formula  space group  theory  threshold energy for direct absorption of 1 per micrometer [eV]
K3U4O12  #166  ML-r²SCAN+U shifted to the HSE06 gap  4.3